Estimates, from a fitted model

For each compound: ML-estimated bulk modulus [GPa]; ML-estimated volume per atom [Å³]; ML-estimated Debye temperature [K]; ML-estimated enthalpy of formation [eV/atom]
ScZr2Sb [Cmcm] = 87 23 270 -0.74
SeAs12 = 32.1 23 230 -0.01
Be3Al2Si6Se18 = 38.5 24 250 -0.73
LaCu0.97Sb1.9As0.1 [P4/nmm] = 73 25 230 -0.8
SrZn2Bi2 = 44.5 29 180 -0.43
GeWO4 = 189 10.7 510 -2.0
Ca3Sn2 = 39.8 31 260 -0.70
CrNbRhC = 256 12.0 500 -0.39
CoSr(RuP)4 = 150 15.1 390 -0.72
K2Mg(TiO3)2 = 84 13.6 480 -3.0
YNi4P12 = 138 14.8 560 -0.50
Be3P2 = 98 12.8 750 -0.49
Li2AlAu = 69 14.8 280 -0.49
ZnP = 80 17.5 380 -0.30
AgIn0.4Al0.6Te2 [I-42d] = 39.8 31 170 -0.38
SiI2 = 14.5 38 130 -0.34